Machine-learning estimates, not calculations

When cubic MgAu(110) on an orthorhombic In₄Te₃(010) substrate is calculated with ML-estimated r2SCAN+rVV10 (remark: this method failed a lab check: work of separation), the work of separation is 0.45 J/m². When bcc Mo(110) on a cubic Ti₂C(110) substrate is calculated with ML-estimated r2SCAN+rVV10, the work of separation is 4.21 J/m². When tetragonal V₅Si₃(101) on a rutile RuO₂(101) substrate is calculated with ML-estimated r2SCAN+rVV10, the work of separation is 4.43 J/m². We ran ML-estimated r2SCAN+rVV10 on Cmcm Zr3AlN(001) on P4/mmm Sr2Nb5O9(001) and found that its work of separation is 2.19 J/m². When rhombohedral InSe(0001) on a rhombohedral B₆As(0001) substrate is calculated with ML-estimated r2SCAN+rVV10, the work of separation is 1.15 J/m². When rock-salt CdO(100) on a tetragonal Sr₂ZnN₂(001) substrate is calculated with ML-estimated r2SCAN+rVV10, the work of separation is 1.06 J/m². When cubic AlAs(110) on a cubic Cu₃NbS₄(110) substrate is calculated with ML-estimated r2SCAN+rVV10, the work of separation is 0.94 J/m². When trigonal Ni₂In₃(0001) on a β-PbF₂(111) substrate is calculated with ML-estimated r2SCAN+rVV10 (remark: this method failed a lab check: work of separation), the work of separation is 0.64 J/m². When trigonal TiTe₂(0001) on a CaFe2O4-type SrIn₂O₄(100) substrate is calculated with ML-estimated r2SCAN+rVV10 (remark: this method failed a lab check: work of separation), the work of separation is 0.38 J/m². We ran ML-estimated r2SCAN+rVV10 on cubic AlAs(110) on a CaFe2O4-type SrY₂O₄(001) substrate and found that its work of separation is 1.12 J/m². When cubic CoAl(110) on a cubic ErAuSn(110) substrate is calculated with ML-estimated r2SCAN+rVV10 (remark: this method failed a lab check: work of separation), the work of separation is 2.87 J/m². When trigonal HfS₂(0001) on a SnSe(010) [Cmcm] substrate is calculated with ML-estimated r2SCAN+rVV10, the work of separation is 0.4 J/m².